Surrogate-model predictions

monoclinic HfO₂ (space group P2₁/c, no. 14), hafnium divacancy | ML-HSE06 (remark: shallow levels aren't counted) | (-3/-4) CTL above the VBM 2.26 eV